Surrogate-model predictions

## ordered Hf0.5Zr0.5O2 (Pc), K_i-As_O, an ordered alloy
ML-predicted HSE06 results
remark: shallow levels aren't counted
transition level (4+/2+) below Ec: 3.56 eV